Surrogate-model predictions for real and hypothetical materials (not first-principles results):

When Sr4La8Te9Pd2Pt (space group P4mm) is calculated with ML-r2SCAN+rVV10, the ρ·λ is 51.6 ×10⁻¹⁶ Ω m².